# Values estimated by a neural network for real and hypothetical materials (not calculations)

[ML-HSE06 with spin–orbit coupling] Si0.375Ge0.625/Si on Si0.21875Ge0.78125(110) (remark: this method failed a lab check): valence band offset Ev(Si₀.₃₇₅Ge₀.₆₂₅) − Ev(Si) = 0.34 eV
[ML-HSE06 with spin–orbit coupling] Al₀.₁₂₅Ga₀.₈₇₅As₀.₅₆₂₅P₀.₄₃₇₅/Si₀.₃₁₂₅Ge₀.₆₈₇₅ interface, coherently strained to (110)-oriented Ge (remark: this method failed a lab check): valence band offset Ev(Al₀.₁₂₅Ga₀.₈₇₅As₀.₅₆₂₅P₀.₄₃₇₅) − Ev(Si₀.₃₁₂₅Ge₀.₆₈₇₅) = -0.59 eV
[ML-HSE06 with spin–orbit coupling] In₀.₁₈₇₅Ga₀.₈₁₂₅As₀.₃₁₂₅Sb₀.₆₈₇₅/In₀.₈₇₅Ga₀.₁₂₅As₀.₀₆₂₅P₀.₉₃₇₅ interface, coherently strained to (001)-oriented InAs (remark: this method failed a lab check): valence band offset Ev(In₀.₁₈₇₅Ga₀.₈₁₂₅As₀.₃₁₂₅Sb₀.₆₈₇₅) − Ev(In₀.₈₇₅Ga₀.₁₂₅As₀.₀₆₂₅P₀.₉₃₇₅) = 0.65 eV
[ML-HSE06 with spin–orbit coupling] AlAs₀.₈₁₂₅P₀.₁₈₇₅/In₀.₁₂₅Ga₀.₈₇₅As₀.₇₅P₀.₂₅ interface, coherently strained to (110)-oriented Ge (remark: this method failed a lab check): valence band offset Ev(AlAs₀.₈₁₂₅P₀.₁₈₇₅) − Ev(In₀.₁₂₅Ga₀.₈₇₅As₀.₇₅P₀.₂₅) = -0.57 eV
[ML-HSE06 with spin–orbit coupling] GaSb/In₀.₅Al₀.₅As₀.₅Sb₀.₅ interface, coherently strained to (001)-oriented In₀.₈₁₂₅Ga₀.₁₈₇₅P (remark: this method failed a lab check): valence band offset Ev(GaSb) − Ev(In₀.₅Al₀.₅As₀.₅Sb₀.₅) = 0.57 eV
[ML-HSE06 with spin–orbit coupling] Si0.09375Ge0.90625/In0.1875Ga0.8125P on AlP0.625Sb0.375(001) (remark: this method failed a lab check): valence band offset Ev(Si₀.₀₉₃₇₅Ge₀.₉₀₆₂₅) − Ev(In₀.₁₈₇₅Ga₀.₈₁₂₅P) = 0.79 eV
[ML-HSE06 with spin–orbit coupling] Si/ZnS₀.₅Te₀.₅ interface, coherently strained to (110)-oriented AlP (remark: this method failed a lab check): valence band offset Ev(Si) − Ev(ZnS₀.₅Te₀.₅) = 0.14 eV
[ML-HSE06 with spin–orbit coupling] Zn0.75Cd0.25Te/MgSe0.6875Te0.3125 on InP(001) (remark: this method failed a lab check): valence band offset Ev(Zn₀.₇₅Cd₀.₂₅Te) − Ev(MgSe₀.₆₈₇₅Te₀.₃₁₂₅) = 1.19 eV
[ML-HSE06 with spin–orbit coupling] Si₀.₃₇₅Ge₀.₆₂₅/AlAs₀.₅P₀.₅ interface, coherently strained to (001)-oriented In₀.₁₂₅Ga₀.₈₇₅As (remark: this method failed a lab check): valence band offset Ev(Si₀.₃₇₅Ge₀.₆₂₅) − Ev(AlAs₀.₅P₀.₅) = 1.04 eV
[ML-HSE06 with spin–orbit coupling] InP/GaAs0.25Sb0.75 on AlAs0.6875P0.3125(001) (remark: this method failed a lab check): valence band offset Ev(InP) − Ev(GaAs₀.₂₅Sb₀.₇₅) = -1.20 eV
[ML-HSE06 with spin–orbit coupling] InAs₀.₈₇₅P₀.₁₂₅/In₀.₀₆₂₅Al₀.₉₃₇₅As interface, coherently strained to (001)-oriented InP (remark: this method failed a lab check): valence band offset Ev(InAs₀.₈₇₅P₀.₁₂₅) − Ev(In₀.₀₆₂₅Al₀.₉₃₇₅As) = 0.43 eV
[ML-HSE06 with spin–orbit coupling] In₀.₁₈₇₅Al₀.₅₆₂₅Ga₀.₂₅N/GaN interface, coherently strained to (0001)-oriented AlN (remark: this method failed a lab check): valence band offset Ev(In₀.₁₈₇₅Al₀.₅₆₂₅Ga₀.₂₅N) − Ev(GaN) = -0.15 eV
[ML-HSE06 with spin–orbit coupling] In₀.₁₂₅Al₀.₀₆₂₅Ga₀.₈₁₂₅As/GaSb interface, coherently strained to (110)-oriented InP (remark: this method failed a lab check): valence band offset Ev(In₀.₁₂₅Al₀.₀₆₂₅Ga₀.₈₁₂₅As) − Ev(GaSb) = -0.81 eV
[ML-HSE06 with spin–orbit coupling] InSb/GaSb interface, coherently strained to (001)-oriented InAs (remark: this method failed a lab check): valence band offset Ev(InSb) − Ev(GaSb) = 0.31 eV
[ML-HSE06 with spin–orbit coupling] ZnTe/Cd₀.₁₂₅Mg₀.₈₇₅Te interface, coherently strained to (110)-oriented CdTe (remark: this method failed a lab check): valence band offset Ev(ZnTe) − Ev(Cd₀.₁₂₅Mg₀.₈₇₅Te) = 0.76 eV
[ML-HSE06 with spin–orbit coupling] In₀.₁₈₇₅Al₀.₆₈₇₅Ga₀.₁₂₅P/In₀.₅₆₂₅Al₀.₄₃₇₅As interface, coherently strained to (001)-oriented InP (remark: this method failed a lab check): valence band offset Ev(In₀.₁₈₇₅Al₀.₆₈₇₅Ga₀.₁₂₅P) − Ev(In₀.₅₆₂₅Al₀.₄₃₇₅As) = -0.27 eV
[ML-HSE06 with spin–orbit coupling] In0.75Al0.25P/Al0.625Ga0.375Sb on AlAs0.875Sb0.125(001) (remark: this method failed a lab check): valence band offset Ev(In₀.₇₅Al₀.₂₅P) − Ev(Al₀.₆₂₅Ga₀.₃₇₅Sb) = -1.34 eV
[ML-HSE06 with spin–orbit coupling] In₀.₃₇₅Al₀.₆₂₅P₀.₉₃₇₅Sb₀.₀₆₂₅/In₀.₁₂₅Al₀.₁₂₅Ga₀.₇₅As₀.₈₁₂₅Sb₀.₁₈₇₅ interface, coherently strained to (001)-oriented GaAs (remark: this method failed a lab check): valence band offset Ev(In₀.₃₇₅Al₀.₆₂₅P₀.₉₃₇₅Sb₀.₀₆₂₅) − Ev(In₀.₁₂₅Al₀.₁₂₅Ga₀.₇₅As₀.₈₁₂₅Sb₀.₁₈₇₅) = -0.83 eV
[ML-HSE06 with spin–orbit coupling] In₀.₇₅Ga₀.₂₅P/GaAs₀.₈₁₂₅Sb₀.₁₈₇₅ interface, coherently strained to (001)-oriented GaP (remark: this method failed a lab check): valence band offset Ev(In₀.₇₅Ga₀.₂₅P) − Ev(GaAs₀.₈₁₂₅Sb₀.₁₈₇₅) = -0.72 eV
[ML-HSE06 with spin–orbit coupling] Ge0.96875Sn0.03125/AlAs0.5625P0.4375 on GaAs(110) (remark: this method failed a lab check): valence band offset Ev(Ge₀.₉₆₈₇₅Sn₀.₀₃₁₂₅) − Ev(AlAs₀.₅₆₂₅P₀.₄₃₇₅) = 1.48 eV
[ML-HSE06 with spin–orbit coupling] Al₀.₆₈₇₅Ga₀.₃₁₂₅As₀.₃₇₅Sb₀.₆₂₅/In₀.₆₂₅Al₀.₃₇₅As interface, coherently strained to (001)-oriented GaSb (remark: this method failed a lab check): valence band offset Ev(Al₀.₆₈₇₅Ga₀.₃₁₂₅As₀.₃₇₅Sb₀.₆₂₅) − Ev(In₀.₆₂₅Al₀.₃₇₅As) = 0.28 eV
[ML-HSE06 with spin–orbit coupling] Al0.6875Ga0.3125As0.5625Sb0.4375/InP on InP(001) (remark: this method failed a lab check): valence band offset Ev(Al₀.₆₈₇₅Ga₀.₃₁₂₅As₀.₅₆₂₅Sb₀.₄₃₇₅) − Ev(InP) = 0.52 eV
[ML-HSE06 with spin–orbit coupling] Al₀.₅₆₂₅Ga₀.₄₃₇₅P₀.₆₈₇₅Sb₀.₃₁₂₅/GaAs interface, coherently strained to (001)-oriented Si₀.₇₅Ge₀.₂₅ (remark: this method failed a lab check): valence band offset Ev(Al₀.₅₆₂₅Ga₀.₄₃₇₅P₀.₆₈₇₅Sb₀.₃₁₂₅) − Ev(GaAs) = 0.00 eV
[ML-HSE06 with spin–orbit coupling] In₀.₁₈₇₅Al₀.₈₁₂₅As₀.₂₅Sb₀.₇₅/In₀.₃₇₅Al₀.₆₂₅As₀.₈₇₅Sb₀.₁₂₅ interface, coherently strained to (001)-oriented InP (remark: this method failed a lab check): valence band offset Ev(In₀.₁₈₇₅Al₀.₈₁₂₅As₀.₂₅Sb₀.₇₅) − Ev(In₀.₃₇₅Al₀.₆₂₅As₀.₈₇₅Sb₀.₁₂₅) = 0.54 eV
[ML-HSE06 with spin–orbit coupling] In0.875Al0.125As0.125P0.875/GaAs0.9375P0.0625 on Si(001) (remark: this method failed a lab check): valence band offset Ev(In₀.₈₇₅Al₀.₁₂₅As₀.₁₂₅P₀.₈₇₅) − Ev(GaAs₀.₉₃₇₅P₀.₀₆₂₅) = -0.26 eV
[ML-HSE06 with spin–orbit coupling] Al₀.₂₅Ga₀.₇₅N/In₀.₀₆₂₅Al₀.₃₁₂₅Ga₀.₆₂₅N interface, coherently strained to (0001)-oriented GaN (remark: this method failed a lab check): valence band offset Ev(Al₀.₂₅Ga₀.₇₅N) − Ev(In₀.₀₆₂₅Al₀.₃₁₂₅Ga₀.₆₂₅N) = -0.04 eV
[ML-HSE06 with spin–orbit coupling] GaAs/Al₀.₈₇₅Ga₀.₁₂₅As₀.₆₈₇₅Sb₀.₃₁₂₅ interface, coherently strained to (001)-oriented GaAs (remark: this method failed a lab check): valence band offset Ev(GaAs) − Ev(Al₀.₈₇₅Ga₀.₁₂₅As₀.₆₈₇₅Sb₀.₃₁₂₅) = -0.09 eV
[ML-HSE06 with spin–orbit coupling] In₀.₃₇₅Ga₀.₆₂₅As₀.₉₃₇₅Sb₀.₀₆₂₅/Ge₀.₉₃₇₅Sn₀.₀₆₂₅ interface, coherently strained to (001)-oriented InP (remark: this method failed a lab check): valence band offset Ev(In₀.₃₇₅Ga₀.₆₂₅As₀.₉₃₇₅Sb₀.₀₆₂₅) − Ev(Ge₀.₉₃₇₅Sn₀.₀₆₂₅) = -0.54 eV
[ML-HSE06 with spin–orbit coupling] In₀.₃₁₂₅Ga₀.₆₈₇₅As/In₀.₃₁₂₅Ga₀.₆₈₇₅As₀.₅P₀.₅ interface, coherently strained to (001)-oriented Si₀.₂₁₈₇₅Ge₀.₇₈₁₂₅ (remark: this method failed a lab check): valence band offset Ev(In₀.₃₁₂₅Ga₀.₆₈₇₅As) − Ev(In₀.₃₁₂₅Ga₀.₆₈₇₅As₀.₅P₀.₅) = 0.30 eV
[ML-HSE06 with spin–orbit coupling] Al₀.₇₅Ga₀.₂₅Sb/In₀.₁₈₇₅Al₀.₆₂₅Ga₀.₁₈₇₅As₀.₂₅Sb₀.₇₅ interface, coherently strained to (001)-oriented GaSb (remark: this method failed a lab check): valence band offset Ev(Al₀.₇₅Ga₀.₂₅Sb) − Ev(In₀.₁₈₇₅Al₀.₆₂₅Ga₀.₁₈₇₅As₀.₂₅Sb₀.₇₅) = 0.06 eV
[ML-HSE06 with spin–orbit coupling] CdS/Si₀.₈₄₃₇₅Ge₀.₁₅₆₂₅ interface, coherently strained to (110)-oriented GaAs (remark: this method failed a lab check): valence band offset Ev(CdS) − Ev(Si₀.₈₄₃₇₅Ge₀.₁₅₆₂₅) = -1.35 eV
[ML-HSE06 with spin–orbit coupling] In₀.₆₂₅Ga₀.₃₇₅As₀.₈₇₅Sb₀.₁₂₅/Al₀.₃₁₂₅Ga₀.₆₈₇₅Sb interface, coherently strained to (001)-oriented In₀.₂₅Ga₀.₇₅As (remark: this method failed a lab check): valence band offset Ev(In₀.₆₂₅Ga₀.₃₇₅As₀.₈₇₅Sb₀.₁₂₅) − Ev(Al₀.₃₁₂₅Ga₀.₆₈₇₅Sb) = -0.54 eV